At the ML-DFT-r2SCAN level, the (100) surface of Li2PbO2 (C2/c) shows a surface energy of 0.3 J/m2.